Predictions of a model fitted to DFT for materials that may not exist (not calculations):

We ran ML-DFT-HSE06 on Ga₂In₂Se₃S₃ (space group Pmmn) and found that its reflectivity below the band gap is 0.177.
When Ga₄SiS₈ (space group R3m) is calculated with ML-DFT-HSE06, the reflectivity below the band gap is 0.183.
When Ag₆Bi₂Ti (space group Fdd2) is calculated with ML-DFT-HSE06, the reflectivity below the band gap is 0.393.
When K3Mo2Cl9 (space group P21) is calculated with ML-DFT-HSE06, the reflectivity below the band gap is 0.071.
When BaCrCu3P2O12 (space group I-4) is calculated with ML-DFT-HSE06, the reflectivity below the band gap is 0.101.
We ran ML-r²SCAN+rVV10 and HSE06 on SnF₄ (space group P3m1) and found that its reflectivity below the band gap is 0.0413.
When YInSc₂O₆ (space group R-3) is calculated with ML-DFT-r2SCAN, the reflectivity below the band gap is 0.114.
When AlRuF6 (space group R-3) is calculated with ML-DFT-HSE06, the reflectivity below the band gap is 0.0469.
We ran ML-DFT-HSE06 on Al₃CuO₆ (space group Ia-3) and found that its reflectivity below the band gap is 0.130.
We ran ML-r²SCAN and HSE06 on CrBeLa₃Te₇ (space group P6₃) and found that its reflectivity below the band gap is 0.269.
When Sr₂SiS₄ (space group P2₁/c) is calculated with ML-r²SCAN and r²SCAN+rVV10, the reflectivity below the band gap is 0.131.
When C2H9N5O7 (space group P-1) is calculated with ML-DFT-r2SCAN, the reflectivity below the band gap is 0.0610.
We ran ML-DFT-HSE06 on K2NaBAs2 (space group C2/m) and found that its reflectivity below the band gap is 0.122.
When Ba4PoO6 (space group R-3c) is calculated with ML-DFT-r2SCAN, the reflectivity below the band gap is 0.126.
We ran ML-DFT-r2SCAN on SbMgO3 (space group R3) and found that its reflectivity below the band gap is 0.122.
We ran ML-DFT-HSE06 on GaLaSiS₅ (space group P-1) and found that its reflectivity below the band gap is 0.155.
We ran ML-DFT-HSE06 on Cr₂BiAgO₈ (space group I-4) and found that its reflectivity below the band gap is 0.177.
We ran ML-DFT-r2SCAN on SnNa₄O₄ (space group P-1) and found that its reflectivity below the band gap is 0.0621.
We ran ML-DFT-HSE06 on CuCrZnNpO₄ (space group R3) and found that its reflectivity below the band gap is 0.172.
When PdC₂O₆ (space group P2₁/c) is calculated with ML-DFT-HSE06, the reflectivity below the band gap is 0.131.
We ran ML-DFT-r2SCAN on Al₂Y₆SiTe₁₄ (space group P3) and found that its reflectivity below the band gap is 0.257.
We ran ML-DFT-r2SCAN on NiZnBr₄O₁₂ (space group P-1) and found that its reflectivity below the band gap is 0.095.
When KAsSe₂ (space group Cc) is calculated with ML-DFT-HSE06, the reflectivity below the band gap is 0.143.
When V₂NbSc₃O₉ (space group C2/c) is calculated with ML-DFT-HSE06, the reflectivity below the band gap is 0.156.
When RhYMg₃O₆ (space group R-3c) is calculated with ML-DFT-HSE06, the reflectivity below the band gap is 0.107.
When SnNa₂Te₄ (space group P2₁/c) is calculated with ML-DFT-HSE06, the reflectivity below the band gap is 0.224.
When AsSeS2 (space group P1) is calculated with ML-r²SCAN and r²SCAN+rVV10, the reflectivity below the band gap is 0.177.
When AgNaBaGeTeSe₃ (space group C2/c) is calculated with ML-DFT-HSE06, the reflectivity below the band gap is 0.179.
When MoCrCeO₈ (space group Fdd2) is calculated with ML-r²SCAN and r²SCAN+rVV10, the reflectivity below the band gap is 0.121.
When Ag₃Li₂P₄H₃O₁₄ (space group C2/m) is calculated with ML-DFT-HSE06, the reflectivity below the band gap is 0.0588.
When VCoBa₂O₆ (space group I4/mmm) is calculated with ML-DFT-HSE06, the reflectivity below the band gap is 0.178.
We ran ML-DFT-HSE06 on ZnCN₂ (space group R-3m) and found that its reflectivity below the band gap is 0.119.